# Predictions of a model fitted to DFT for real and hypothetical materials (not first-principles results)

Crystal	Space group	Method	Remark	Result
francium yttrium niobium oxide (FrYNb2O7)	Pmc21	ML-r²SCAN	-	compression modulus 75 GPa
CuCrO2 (1-102) [R-3m]/SrBi2O4 (100) [C2/m] junction	-	ML-r2SCAN+rVV10 with HSE06 band edges	-	barrier height for holes going from CuCrO2 to SrBi2O4 1.2 eV
amorphous Ga90Sn10 oxide	-	ML-r2SCAN+rVV10	a learned potential made the glass	formation energy -2.0 eV atom⁻¹
SrSnTi2O6	P42mc	ML-r2SCAN+U and HSE06	-	high-frequency dielectric constant 5.3
amorphous Co89Ta11 oxide	-	ML-r2SCAN+rVV10	a learned potential made the glass	mass per unit volume 6.2 g cm⁻³
I4/mmm TaNi2(112) on P63mc AlN(0001)A, fit 2	-	ML-r2SCAN+rVV10 with HSE06 band edges	this method failed a lab check	electron Schottky barrier 2.9 eV
TiAl (101) on a TiN (110) substrate	-	ML-r2SCAN+rVV10	this method failed a lab check	work of interfacial separation per unit area 3.5 J/m^2
Ni4GeAu (001) surface	P21/m	an ML model of the study of adsorption in HSE06 (starting from r2SCAN's structures)	-	ΔE_H* (HSE06) -0.1 eV